Neural-network predictions for materials that may not exist.

Si0.625Ge0.34375Sn0.03125/Si0.71875Ge0.28125 on Si0.5Ge0.5(001)
functional: ML-HSE06 + spin-orbit coupling
remark: this method failed a lab check
CBO (Si0.71875Ge0.28125 relative to Si0.625Ge0.34375Sn0.03125): -0.1 eV

In0.5625Al0.4375P/Al0.9375Ga0.0625As heterojunction, strained to GaAs (110)
functional: ML-HSE06 + spin-orbit coupling
remark: this method failed a lab check
CBO (Al0.9375Ga0.0625As relative to In0.5625Al0.4375P): 0.0 eV

In0.875Ga0.125As0.4375P0.5625/In0.75Al0.25As heterojunction, strained to InP (001)
functional: ML-HSE06 + spin-orbit coupling
remark: this method failed a lab check
CBO (In0.75Al0.25As relative to In0.875Ga0.125As0.4375P0.5625): 0.1 eV

Al0.25Ga0.75As/In0.6875Ga0.3125P heterojunction, strained to InP (110)
functional: ML-HSE06 + spin-orbit coupling
remark: this method failed a lab check
CBO (In0.6875Ga0.3125P relative to Al0.25Ga0.75As): 0.0 eV

In0.9375Ga0.0625As0.1875P0.8125/GaAs heterojunction, strained to Al0.375Ga0.625As (001)
functional: ML-HSE06 + spin-orbit coupling
remark: this method failed a lab check
CBO (GaAs relative to In0.9375Ga0.0625As0.1875P0.8125): 0.2 eV

In0.4375Ga0.5625As/InAs0.5625P0.4375 heterojunction, strained to GaSb (001)
functional: ML-HSE06 + spin-orbit coupling
remark: this method failed a lab check
CBO (InAs0.5625P0.4375 relative to In0.4375Ga0.5625As): 0.1 eV

In0.25Ga0.75As/GaAs0.0625P0.9375 on Al0.5Ga0.5P(001)
functional: ML-HSE06 + spin-orbit coupling
remark: this method failed a lab check
CBO (GaAs0.0625P0.9375 relative to In0.25Ga0.75As): 0.4 eV

Ge0.875Sn0.125/Si0.15625Ge0.71875Sn0.125 on Si(001)
functional: ML-HSE06 + spin-orbit coupling
remark: this method failed a lab check
CBO (Si0.15625Ge0.71875Sn0.125 relative to Ge0.875Sn0.125): -0.1 eV

In0.3125Ga0.6875As/Zn0.375Mg0.625S0.5Se0.3125Te0.1875 heterojunction, strained to Ge (110)
functional: ML-HSE06 + spin-orbit coupling
remark: this method failed a lab check
CBO (Zn0.375Mg0.625S0.5Se0.3125Te0.1875 relative to In0.3125Ga0.6875As): 0.6 eV

Al0.125Ga0.875As/Zn0.875Mg0.125Se heterojunction, strained to GaAs (001)
functional: ML-HSE06 + spin-orbit coupling
remark: this method failed a lab check
CBO (Zn0.875Mg0.125Se relative to Al0.125Ga0.875As): 0.0 eV

Al0.0625Ga0.9375P/In0.3125Al0.6875As heterojunction, strained to Al0.5Ga0.5P (001)
functional: ML-HSE06 + spin-orbit coupling
remark: this method failed a lab check
CBO (In0.3125Al0.6875As relative to Al0.0625Ga0.9375P): -0.4 eV

GaAs0.875P0.125/In0.375Ga0.625As0.75P0.25 on GaAs(001)
functional: ML-HSE06 + spin-orbit coupling
remark: this method failed a lab check
CBO (In0.375Ga0.625As0.75P0.25 relative to GaAs0.875P0.125): -0.3 eV

MgSe/In0.5Ga0.5As0.875P0.125 heterojunction, strained to Al0.75Ga0.25Sb (001)
functional: ML-HSE06 + spin-orbit coupling
remark: this method failed a lab check
CBO (In0.5Ga0.5As0.875P0.125 relative to MgSe): -1.2 eV

Hg0.5625Zn0.375Mg0.0625S0.625Se0.125Te0.25/In0.625Al0.375As on Al0.625Ga0.375Sb(001)
functional: ML-HSE06 + spin-orbit coupling
remark: this method failed a lab check
CBO (In0.625Al0.375As relative to Hg0.5625Zn0.375Mg0.0625S0.625Se0.125Te0.25): 0.4 eV

CdSe0.1875Te0.8125/Zn0.375Cd0.625Te heterojunction, strained to CdTe (001)
functional: ML-HSE06 + spin-orbit coupling
remark: this method failed a lab check
CBO (Zn0.375Cd0.625Te relative to CdSe0.1875Te0.8125): 0.3 eV

InP/In0.8125Al0.1875As heterojunction, strained to In0.8125Al0.1875P (001)
functional: ML-HSE06 + spin-orbit coupling
remark: this method failed a lab check
CBO (In0.8125Al0.1875As relative to InP): -0.2 eV